Surrogate-model predictions

Compound & Theory & W$_{sep}$ [J m⁻²] \\
\hline
P-3m1 Ti2O(01-11) on P4/mmm TiAl(101) & ML-predicted r²SCAN+rVV10 & 3.2 \\